Rough figures, taken from calculations and perturbed at random.

The short answer is that the approximate HSE06+SOC electron barrier from the first layer into the second for Zn0.8125Cd0.1875Se/ZnSe on GaAs(001) is 0.1 eV.
Approximate HSE06 | oxygen-site carbon (C$_{\mathrm{O}}$) in monoclinic zirconium dioxide (No. 14) | metastable transition level below conduction band (+3/+2) | about 2.27 eV
Within approximate r2SCAN, the top of the highest hop in which the guest moves for diffusion of the Si$_{\mathrm{Al}}$-V$_{\mathrm{Al}}$ complex in θ-aluminum oxide (No. 12, charge state -2) comes to about 3.7 eV.
Approximate HSE06 predicts the binding energy (positive if they attract) (between neutral defects) for the calcium-nitrogen pair (Ca$_{\mathrm{Hf}}$–N$_{\mathrm{O}}$) in m-hafnia (remark: the host may rearrange around Ca_Hf(0)) to be 2.39 eV.
Density functional theory with approximate r2SCAN puts the activation energy of diffusion for diffusion of the Ru$_{\mathrm{Nb}}$-V$_{\mathrm{Nb}}$ complex in bcc niobium (No. 229) at 4.6 eV.
Approximate HSE06 predicts the segregation energy (from the interior of Ge) for the Ge/Si(111) heterojunction with B on an interfacial Ge or Si site (sheet concentration of 1.95×10¹⁴ atoms/cm²) to be about 0.13 eV.
For reference, the approximate HSE06 top of the highest hop in which the guest moves for diffusion of the Zn$_{\mathrm{Sc}}$-V$_{\mathrm{Sc}}$ complex in bixbyite scandia (No. 206, charge state -4) (remark: The guest and the vacancy have formal charges of one sign, so they may repel, and be kept together only by the definition) is about 1.1 eV.
